crystal & symmetry & case & theory & remark & result \\
\hline
MgTaMn2O6 & No. 13 & - & ML-PBEsol+U & - & high-frequency dielectric constant 5.93 \\
U7Nb8PbC16 & No. 2 & (10-3) face & ML-DFT (r2SCAN) & - & surface energy per unit area 1.49 J m-2 \\
InP/In0.75Ga0.25As on GaAs(001) & - & - & ML-HSE06 + SOC & this method failed a lab check & conduction band step from InP to In0.75Ga0.25As -0.38 eV \\
C4H10Cl4NbS2 & No. 4 & - & ML-r2SCAN+rVV10 & - & hole effective mass mp* 21.8 m0 \\
SrIn4Sn & No. 191 & single Sr ↔ In site swap, charge: 0 & ML-DFT (r2SCAN) & - & site-exchange energy for two neighboring atoms 0.87 eV \\
LiMg2AlAs2Se & No. 10 & neutral V_Se, Se-rich growth conditions & ML-DFT (r2SCAN) & - & E_form 4.78 eV \\
Hf4SnC3 & P42/mmc & (112) surface & ML-DFT (r2SCAN) & - & surface energy per unit area 2.07 J m-2 \\
C4H18Ir2O9P2 & No. 2 & - & ML-r2SCAN+rVV10 & - & enthalpy of formation -0.81 eV/atom \\
Sr3Al3Ge2NbO14 & No. 150 & - & ML-DFT (r2SCAN) & - & high-frequency dielectric constant 3.25 \\
YTe2 & No. 12 & - & ML-DFT (r2SCAN) & - & enthalpy of formation -1.38 eV/atom \\
potassium tetrahydroborate & No. 137 & Ba_K & ML-r2SCAN with HSE06 band edges & further charges may be stable & (+1/0) CTL above the VBM 6.32 eV \\
cubic Co2MnGa(100)/cubic BeS(110) Schottky contact & - & - & ML-r2SCAN+rVV10 with HSE06 band edges & this method failed a lab check & Schottky barrier to the conduction band 1.61 eV \\